Estimates from a network trained on simulations for materials that may not exist (not calculations):

Formula, Space group, Case, Functional, Remark, Result
NdGeO₄, P2/c, -, ML-r2SCAN+U, -, bulk modulus 155 GPa
YBiSe₃, P2₁/m, Ga_Y, ML-r2SCAN+rVV10 with HSE06 band edges, further charges may be stable, transition level above valence band (0/-1) 1.63 eV
P6₃/mmc Zr₂InN (0001)/I4̄2m Cu₂HgSiTe₄ (001) interface, -, -, ML-r2SCAN+rVV10 with HSE06 band edges, this method failed a lab check, electron barrier 0.47 eV
non-crystalline Ge₆Te₃₇S₅₇ (at.%), -, -, ML-r2SCAN+rVV10, a learned potential made the glass, density 3.86 g/cm³
K₃MnBiN₄, C2/m, Hᵢ, "an ML model of the study of a defect (r2SCAN, against HSE06's band edges, with one trapped carrier's self-interaction removed)", further charges may be stable, "defect's formation energy in mid-gap, under the growth that favours it 0.65 eV"
amorphous As31S69, -, -, ML-r2SCAN+D3, a learned potential made the glass, formation energy -0.02 eV/atom
SrTeS₃, Pna2₁, T/K = 300, ML-r²SCAN, -, isotopically pure lattice thermal conductivity 0.57 W/(m K)
BaSiAsP (010), Cc, from the bulk band edges, ML-HSE06, -, ionization energy 4.01 eV
AgCoHgSiS₄, I4̄, "Vac_Hg, under the most favorable growth conditions for the defect", ML-r2SCAN with HSE06 band edges, further charges may be stable, formation energy with Fermi level in mid gap 0.77 eV
CoPt₁₂Cu₃, P4/mmm, -, ML-GGA-PBEsol, -, bulk modulus 262 GPa
"Pm3̄m Ba₃SnO (100) on top of P6₃/mmc MoS₂ (0001), lattice match 2", -, -, ML-r2SCAN+rVV10, this method failed a lab check, work of separation 0.95 J/m²
CuPd (110) deposited on CaO (001), -, -, ML-r2SCAN+rVV10, this method failed a lab check, work of separation 1.11 J/m²
TmSrGe₅ (001), P4/mmm, -, an ML model of the study of adsorption in HSE06+D4 (starting from r2SCAN's structures), -, adsorption energy of CO by HSE06+D4 -0.79 eV
IrRuGe2, Cmcm, -, ML-r²SCAN, -, energy of formation -0.20 eV/atom
Y (0001) deposited on CaF₂ (111), -, -, ML-r2SCAN+rVV10 with HSE06 band edges, -, electron barrier 1.94 eV
Li₂LaScBe₂Sb₂As₂, P3̄m1, -, ML-GGA-PBEsol, -, shear modulus 42.2 GPa
CsLaTe₂ (101̄4), R3̄m, -, ML-r²SCAN, -, ionization energy 4.56 eV
IrSi, Pnma, "Ir_Si + Si_Ir antisite pair, charge: 0", ML-r²SCAN, -, energy to exchange two nearby atoms 3.23 eV
Sr₃Fe₃TaTi₂O₁₄, P321, -, ML-r2SCAN+U and HSE06, -, electronic permittivity 3.97
non-crystalline Si₀.₇₁B₀.₂₉O₀.₅₀₆N₀.₈₉₉, -, -, ML-r2SCAN+rVV10, a learned potential made the glass, density 2.61 g/cm³
non-crystalline (HfO₂)₀.₇₃₄(Ta₂O₅)₀.₁₄₆(Sc₂O₃)₀.₁₂, -, -, ML-r²SCAN, a learned potential made the glass, static dielectric constant 19.6
Pnma Ni₂Ge (100)/I4mm BaSrTi₂O₆ (110) [perovskite (100)] interface, -, -, ML-r2SCAN+rVV10 with HSE06 band edges, this method failed a lab check, electron barrier 0.39 eV
bilayer CdBr(OH), -, -, ML-r2SCAN+rVV10, this method failed a lab check, work of separation 0.279 J/m²
Pm-3m Ba3SnO(110) on I-42d MgSiAs2(100), -, -, ML-r2SCAN+rVV10, this method failed a lab check, work of separation 1.27 J/m²